# Predictions of a model fitted to DFT (not simulated directly)

Calculations on Li2FeF4 (space group I4/mmm) with ML-r2SCAN+U yield a predicted hydrostatic deformation potential of the gap (dE_g/dlnV) of -1.2 eV.
Calculations on orthorhombic MnIrO4 (space group Cmmm) with ML-PBEsol+U yield a frequency of the most intense IR-active phonon of 544 cm⁻¹.